Output of a DFT surrogate for possibly hypothetical materials (not calculations).

- filled skutterudite EuOs4Sb12, neutral vacant Os site, in the osmium-rich limit: ML-r²SCAN formation enthalpy 1.24 eV
- C22H18O8 in P-1, neutral O vacancy, O-rich: ML-r²SCAN formation enthalpy 2.60 eV
- Hf3Zr2Nb3B8 in Cmme, neutral vacant B site, in the boron-rich limit: ML-r²SCAN formation enthalpy 2.85 eV
- CuZr2SbAl8 in C2/c, neutral vacant Al site, in the aluminum-rich limit: ML-r²SCAN formation enthalpy 0.94 eV
- YMnBi2 in P4/nmm, neutral Mn vacancy, Mn-rich: ML-r²SCAN formation enthalpy 0.05 eV
- Ti2MnNb2CrGe5 in P-6m2, neutral vacant Ge site, in the germanium-rich limit: ML-r²SCAN formation enthalpy 1.81 eV
- Zr5Ta4Co6O5 in R3m, neutral vacant Co site, in the cobalt-rich limit: ML-r²SCAN formation enthalpy 1.07 eV
- C3H5NbO2SZn in P212121, neutral H vacancy, H-rich: ML-r²SCAN+rVV10 formation enthalpy 1.76 eV
- Ba3ZnSb2O9 in R-3c, neutral vacant O site, in the oxygen-rich limit: ML-r²SCAN formation enthalpy 3.52 eV
- Lu2Mg3O6 in R3m, neutral vacant O site, in the oxygen-rich limit: ML-r²SCAN formation enthalpy 6.67 eV
- Ag2InBSe4 in I-4, neutral vacant Ag site, in the silver-rich limit: ML-r²SCAN formation enthalpy 0.40 eV
- LiCrO2 in P63/mmc, neutral vacant O site, in the oxygen-rich limit: ML-r²SCAN formation enthalpy 5.55 eV